Q: What does ML-r2SCAN+rVV10 with HSE06 band edges give for BaAu2O4(110) (I4_1/a) contacted by HfGe2(010) (Cmcm) (remark: this method failed a lab check)?
A: The electron injection barrier is 1.07 eV.

Q: What does ML-r2SCAN+rVV10 with HSE06 band edges give for Im-3m Na(100) on P-3m1 CaMg2Bi2(0001) (remark: this method failed a lab check)?
A: The electron injection barrier is 0.27 eV.

Task: estimate the ML-r2SCAN+rVV10 with HSE06 band edges result for Pm-3m PrB6(111) on Immm Sr2PdO3(001) (remark: this method failed a lab check; 4f levels left out).
Answer: electron injection barrier 0.49 eV

Task: estimate the ML-r2SCAN+rVV10 with HSE06 band edges result for MgO2H2(0001) (P-3m1) contacted by ZrC(100) (Fm-3m) (remark: this method failed a lab check).
Answer: electron injection barrier 3.52 eV

Q: What does ML-r2SCAN+rVV10 with HSE06 band edges give for P-6m2 ZrTe(10-11) on Fm-3m AgBr(100) (remark: this method failed a lab check)?
A: The electron injection barrier is 0.16 eV.

Task: estimate the ML-r2SCAN+rVV10 with HSE06 band edges result for InGaZnO4(11-20) (R3m) contacted by Co2Si(100) (Pnma) (remark: this method failed a lab check).
Answer: electron injection barrier 0.17 eV

Q: What does ML-r2SCAN+rVV10 with HSE06 band edges give for NdAlO3(01-12) (R-3c) contacted by LiPb(10-11) (R-3m), coincidence cell 2 (remark: this method failed a lab check; 4f levels left out)?
A: The electron injection barrier is 1.87 eV.

Task: estimate the ML-r2SCAN+rVV10 with HSE06 band edges result for KN3(112) (I4/mcm) contacted by Rh(100) (Fm-3m) (remark: this method failed a lab check).
Answer: electron injection barrier 2.53 eV

Q: What does ML-r2SCAN+rVV10 with HSE06 band edges give for Im-3m Mo(110) on R-3m Sb2Te3(0001) (remark: this method failed a lab check)?
A: The electron injection barrier is -0.19 eV.

Q: What does ML-r2SCAN+rVV10 with HSE06 band edges give for Cu2CdGeSe4(001) (I-42m) contacted by NbN(100) (Fm-3m) (remark: this method failed a lab check)?
A: The electron injection barrier is -0.02 eV.

Task: estimate the ML-r2SCAN+rVV10 with HSE06 band edges result for RbYS2(0001) (R-3m) contacted by C(0001) (P6_3/mmc) (remark: this method failed a lab check).
Answer: electron injection barrier 3.01 eV

Task: estimate the ML-r2SCAN+rVV10 with HSE06 band edges result for GaN(11-20) (P6_3mc) contacted by RhSi(110) (P2_13) (remark: this method failed a lab check).
Answer: electron injection barrier 0.94 eV